Compound; Space group; Case; Theory; Result
Mn3Cu9P2O20; P21/c; (101) face, from the bulk band edges; ML-HSE06 hybrid DFT; E_vac − E_VBM 7.11 eV
SrP3NOF18; P3; -; ML-r2SCAN+rVV10; predicted bandgap energy 3.11 eV